crystal & space group & system & method & vacuum work function [eV] \\
\hline
aluminum lanthanum oxide (AlLa2O2) & I4/mmm, tetragonal & (1 0 3) surface plane & ML-DFT-PBEsol & 2.67 \\
Pd-Cu-Bi compound Pd5Cu2Bi & I4/mmm, tetragonal & (1 0 1) surface plane & ML-DFT-r2SCAN & 4.52 \\
manganese nickel germanide (Mn4Ni15Ge) & P4/mmm, tetragonal & (2 2 1) surface plane & ML-DFT-r2SCAN & 4.68 \\
Rh-Ni-Be compound RhNiBe2 & Fm-3m, cubic & (1 1 0) surface plane & ML-DFT-r2SCAN & 4.93 \\
Mn-Ni-Ga compound Mn2NiGa & I-4m2, tetragonal & (0 0 1) surface plane & ML-DFT-r2SCAN & 4.23 \\
Sc5Ag5Pt6Rh9 & P-3c1 & (0001) surface & ML-DFT-PBEsol & 4.74 \\
lutetium manganese carbide (LuMnC2) & P63/mmc, hexagonal & (20-23) surface plane & ML-DFT-r2SCAN & 3.36 \\
Nd2C2Se & C2/c & (33-1) surface & ML-DFT-r2SCAN & 2.68 \\
strontium chloride (Sr2Cl5) & Ibam, orthorhombic & (1 0 1) surface plane & ML-DFT-r2SCAN & 6.62 \\
niobium nickel bromide (Nb4NiBr3) & C2/m, monoclinic & (4 0 -1) surface plane & ML-DFT-r2SCAN & 4.03 \\
rhodium zinc oxide (Rh2ZnO6) & P42/mnm, tetragonal & (1 0 3) surface plane & ML-DFT-r2SCAN & 6.49 \\
lanthanum bismuth sulfide (La4BiS7) & C2/m, monoclinic & (1 0 1) surface plane & ML-r²SCAN+rVV10 & 4.20 \\